SrFePd3 [Pm-3m, no. 221] by ML-r2SCAN → transverse sound speed 1.9 km/s